# A fitted model's guesses for possibly hypothetical materials

We ran ML-r2SCAN+rVV10 on the tetragonal GeO2(100)/orthorhombic PbZrO3(001) interface (remark: this method failed a lab check) and found that its work of separation is 1.21 J/m².

When the AuCu3-type TmIn3(110)/tetragonal ZnF2(100) interface is calculated with ML-r2SCAN+rVV10 (remark: this method failed a lab check), the work of separation is 1.69 J/m².

We ran ML-r2SCAN+rVV10 on P-3m1 Zr5Te6(10-11) on Pm-3n V3Si(110) (remark: this method failed a lab check) and found that its work of separation is 2.72 J/m².

We ran ML-r2SCAN+rVV10 on the orthorhombic ZrGe2(010)/cubic LaSb(100) interface (remark: this method failed a lab check) and found that its work of separation is 1.48 J/m².

We ran ML-r2SCAN+rVV10 on the WC-type MoP(10-11)/emplectite BiCuS2(001) interface, lattice match 2 (remark: this method failed a lab check) and found that its work of separation is 1.75 J/m².

When the Heusler Co2MnSn(100)/orthorhombic Si2N2O(010) interface is calculated with ML-r2SCAN+rVV10 (remark: this method failed a lab check), the work of separation is 2.85 J/m².

When the tetragonal Ta2B(001)/tetragonal CdGeAs2(110) interface is calculated with ML-r2SCAN+rVV10 (remark: this method failed a lab check), the work of separation is 3.02 J/m².

We ran ML-r2SCAN+rVV10 on the rhombohedral Sb2Te3(0001)/antifluorite Na2O(110) interface (remark: this method failed a lab check) and found that its work of separation is 0.40 J/m².

When the hexagonal Nb4AlC3(0001)/tetragonal SrAu2O4(100) interface is calculated with ML-r2SCAN+rVV10 (remark: this method failed a lab check), the work of separation is 5.76 J/m².

We ran ML-r2SCAN+rVV10 on the cubic MgS(100)/orthorhombic La2TiO5(001) interface (remark: this method failed a lab check) and found that its work of separation is 1.07 J/m².

We ran ML-r2SCAN+rVV10 on the tetragonal AgTaF6(001)/tetragonal AlGaAs2(001) [zincblende (100)] interface (remark: this method failed a lab check) and found that its work of separation is 0.76 J/m².

We ran ML-r2SCAN+rVV10 on the trigonal Ta2C(01-11)/hexagonal Zr5Si3(10-10) interface (remark: this method failed a lab check) and found that its work of separation is 3.93 J/m².

When the cubic Mg2Sn(111)/SiO2(100) [I-42d] interface is calculated with ML-r2SCAN+rVV10 (remark: this method failed a lab check), the work of separation is 1.86 J/m².

We ran ML-r2SCAN+rVV10 on the orthorhombic Ba5Sb4(100)/orthorhombic AlGaN2(100) [wurtzite (11-20)] interface (remark: this method failed a lab check) and found that its work of separation is 1.17 J/m².

When the orthorhombic Bi2TeO6(110)/hexagonal MoSe2(0001) interface, lattice match 2 is calculated with ML-r2SCAN+rVV10 (remark: this method failed a lab check), the work of separation is 0.34 J/m².

When the tetragonal CdZnTe2(100) [zincblende (110)]/cubic ZnS(110) interface is calculated with ML-r2SCAN+rVV10 (remark: this method failed a lab check), the work of separation is 0.25 J/m².